# Surrogate-model predictions for real and hypothetical materials (not calculations)

ML-r2SCAN+rVV10 run on Al3Si4Sb3 (20-21) (#143) finished: surface energy γ = 0.97 J/m^2
ML-r2SCAN+rVV10 run on PbPtTe (P213), (110) surface finished: surface energy γ = 0.87 J/m^2
ML-r2SCAN meta-GGA run on C19H11NO2 (Pc), (010) surface finished: surface energy γ = 0.05 J/m^2
ML-r2SCAN+rVV10 run on Cd2Cu2Ba3Sb4 (11-21) (#164) finished: surface energy γ = 0.66 J/m^2
ML-r2SCAN meta-GGA run on Nb7Ba8O24 (100) (#33) finished: surface energy γ = 0.91 J/m^2
ML-r2SCAN meta-GGA run on Ba2PdTi2O8 (20-1) (#12) finished: surface energy γ = 0.73 J/m^2
ML-GGA-PBEsol run on SnTiLa2SiB (10-17) (#160) finished: surface energy γ = 1.15 J/m^2
ML-r2SCAN meta-GGA run on Bi2Sr2CsO7 (001) (#107) finished: surface energy γ = 0.35 J/m^2
ML-r2SCAN meta-GGA run on barium bismuth oxide (100) (#225) finished: surface energy γ = 0.60 J/m^2
ML-r2SCAN+rVV10 run on Cd3Cl2F4 (001) (#139) finished: surface energy γ = 0.22 J/m^2
ML-r2SCAN meta-GGA run on MgScN (Immm), (101) surface finished: surface energy γ = 1.20 J/m^2
ML-r2SCAN meta-GGA run on GeIr2O5 (Pm), (010) surface finished: surface energy γ = 1.53 J/m^2